Pd3Be on amorphous ZrO2 with 2 O/nm² between them | ML-r2SCAN meta-GGA (remark: a learned potential made the glass; this method failed a lab check) | effective work function 4.9 eV